Estimates for ideal, clean interfaces

At the ML-r²SCAN+rVV10 level, TmIn3 (111) [Pm-3m] on top of Cs2SnCl6 (111) [Fm-3m] (remark: this method failed a lab check: work of separation) shows a separation work of 0.7 J/m².
According to ML-r²SCAN+rVV10, ErMg (110) [Pm-3m] on top of WB (001) [I4_1/amd] has a separation work of 3.5 J/m².
According to ML-r²SCAN+rVV10, the CoO-terminated delafossite-structured PtCoO2 (01−11)–CuAu (101) interface (remark: this method has passed no lab check, and failed one on pairs that react) has an ideal work of separation (W_sep) of 2 J/m².
At the ML-r²SCAN+rVV10 level, Mo3Ga (110) [Pm-3n] on top of Co2FeAl (110) [Fm-3m] shows a separation work of 4.6 J/m².
According to ML-r²SCAN+rVV10, Nb3Pt (110) [Pm-3n] on top of CdS (110) [F-43m] (remark: this method failed a lab check: work of separation) has a separation work of 2.5 J/m².
At the ML-r²SCAN+rVV10 level, W (110) [Pm-3n] on top of Ir3Si (001) [I4/mcm] shows a separation work of 6 J/m².
According to ML-r²SCAN+rVV10, P4/mbm V3B2(201) on Fm-3m Ca(100) has a separation work of 2.1 J/m².
At the ML-r²SCAN+rVV10 level, the TiO2 (100) (rutile type)–Pt (111) interface (remark: this method failed a lab check: a work of adhesion's change between two substrates) shows an ideal work of separation (W_sep) of 0.7 J/m².
According to ML-r²SCAN+rVV10, Ti3Al (20-21) [P6_3/mmc] on top of PtSi (011) [Pnma] has a separation work of 3.5 J/m².
According to ML-r²SCAN+rVV10, NiSi2 (111) [Fm-3m] on top of Na (111) [Im-3m] has a separation work of 1.4 J/m².
At the ML-r²SCAN+rVV10 level, Ra (110) [Im-3m] on top of LaOF (101) [P4/nmm] (remark: this method failed a lab check: work of separation) shows a separation work of 0.5 J/m².
At the ML-r²SCAN+rVV10 level, La2BiO2 (101) [I4/mmm] on top of PtCoO2 (0001) [R-3m] shows a separation work of 3.3 J/m².
According to ML-r²SCAN+rVV10, Ga2O3 (0001) [R-3c] on top of Ge2ON2 (100) [Cmc2_1] has a separation work of 1.1 J/m².
At the ML-r²SCAN+rVV10 level, F-43m ZnSe(111)A on I222 Ag2BaSnS4(010) shows a separation work of 0.8 J/m².
According to ML-r²SCAN+rVV10, Cmcm HfTe5(010) on Fm-3m Rh(111) has a separation work of 1.3 J/m².
At the ML-r²SCAN+rVV10 level, P42/mnm TiO2(100) on P21212 As2SO6(001) shows a separation work of 0.5 J/m².